{"compound": "Fe(110) coating on Mg-terminated cubic perovskite-type KMgF3(001)", "method": "ML-r2SCAN+rVV10", "remark": "this method failed a lab check", "contact angle [degrees]": 142}